Values estimated by a neural network for possibly hypothetical materials.

formula  method  remark  estimated Tauc gap [eV]
melt-quenched amorphous Ba0.42Nb0.3Ti0.28O1.73  ML-r²SCAN with HSE06's shift  a learned potential made the glass; this method failed a lab check  4.67
melt-quenched amorphous Si0.09Sb0.08Te0.42S0.41  ML-r²SCAN with HSE06's shift  a learned potential made the glass; this method failed a lab check  0.78
melt-quenched amorphous La0.14Sb0.86  ML-r²SCAN with HSE06's shift  a learned potential made the glass; this method failed a lab check  0.72
melt-quenched amorphous silicon aluminum yttrium oxynitride (Al/(Si+Al+Y) = 0.21, Y/(Si+Al+Y) = 0.09, N/(N+O) = 0.09)  ML-r²SCAN with HSE06's shift  a learned potential made the glass; this method failed a lab check  6.02